## C14H17BrCl2N2S (P-1, no. 2)
ML-r²SCAN+rVV10 results
electron effective mass m*: 6.4 m_e

## C12H10Cl2FeN2O6 (P21/c, no. 14)
ML-r²SCAN+rVV10 results
electron effective mass m*: 5.8 m_e